Predictions of a model fitted to DFT for real and hypothetical materials (not calculations):

ML-r2SCAN on a learned potential's paths predicts that C migration by the vacancy mechanism in KC3O4N5 (P21/c) (charge: 2, path: the easiest) has an activation barrier for hopping of 0.99 eV.

ML-r2SCAN on a learned potential's paths predicts that O vacancy (v(O)) diffusion in Mg₁₄Zr₃Ir₇O₂₉ (No. 11) (path: the easiest) has an activation barrier for hopping of 1.94 eV.

ML-r2SCAN on a learned potential's paths gives Ca vacancy (v(Ca)) diffusion in lanthanum calcium borate (No. 5) (ion charge: 2, path: the easiest) an activation barrier for hopping of 3.46 eV.

ML-HSE06 on a learned potential's paths predicts that migration of the Na interstitial in NaCa₂Y₂AgTe₄S₂ (No. 63) (ion charge: 1, path: the easiest) has an activation barrier for hopping of 0.37 eV.

ML-HSE06 on a learned potential's paths predicts that Al migration by the vacancy mechanism in GaAlSb2 (I-42d) (charge: 3, path: the easiest) has an activation barrier for hopping of 1.78 eV.

ML-r2SCAN on a learned potential's paths predicts that Fe vacancy (v(Fe)) diffusion in CuAl2-type iron digermanide (path: the easiest) has an activation barrier for hopping of 1.64 eV.

ML-HSE06 on a learned potential's paths gives Ca vacancy (v(Ca)) diffusion in burnt lime (No. 225) (ion charge: 2, path: the easiest) an activation barrier for hopping of 1.98 eV.

ML-r2SCAN+rVV10 on a learned potential's paths gives Se migration by the vacancy mechanism in Rb3Se2S (P-62m) (charge: 2, path: the easiest) an activation barrier for hopping of 0.77 eV.

ML-HSE06 on a learned potential's paths gives O migration by the vacancy mechanism in Ca2FeSbO6 (C2/m) (charge: -2, path: the easiest) an activation barrier for hopping of 0.87 eV.

ML-r2SCAN+rVV10 on a learned potential's paths predicts that migration of the Te interstitial in Hg₃ZnTe₄ (No. 215) (path: the easiest) has an activation barrier for hopping of 0.16 eV.

ML-r2SCAN on a learned potential's paths gives migration of the O interstitial in rock-salt cadmium monoxide (path: the easiest) an activation barrier for hopping of 0.84 eV.

ML-r2SCAN on a learned potential's paths gives S vacancy (v(S)) diffusion in La₄SiSe₂S (No. 10) (path: the easiest) an activation barrier for hopping of 2.89 eV.